These calculated values have been blurred a little, so none is exact

approximate HSE06 run on α-Al2O3 (No. 167), complex of a Cl dopant on an O site and a Zn dopant on an Al site (Cl_O–Zn_Al) finished: pair binding energy (energy released on pairing) for Cl_O^+ + Zn_Al^0 -> (Cl_O-Zn_Al)^+ = 0.62 eV
approximate HSE06 run on m-HfO2, complex of a La dopant on a Hf site and a Mg dopant on a Hf site (La_Hf–Mg_Hf) (remark: the host may rearrange around La_Hf–Mg_Hf(-1)) finished: pair binding energy (energy released on pairing) for La_Hf^- + Mg_Hf^0 -> (La_Hf-Mg_Hf)^- = 0.63 eV
approximate HSE06 run on β-Si3N4 (P63/m), Ge on Si's site next to Si on N's site (remark: Ge_Si–Si_N(+1) can rearrange into a lower defect; the host may rearrange around Ge_Si–Si_N(+1); Ge_Si–Si_N can rearrange into a lower defect) finished: pair binding energy (energy released on pairing) for Ge_Si^0 + Si_N^+ -> (Ge_Si-Si_N)^+ = 0.42 eV
approximate HSE06 run on monoclinic Ga2O3, complex of a Zr dopant on a Ga site and the O vacancy (Zr_Ga–V_O) finished: pair binding energy (energy released on pairing) for neutral pair from neutral constituents = -0.46 eV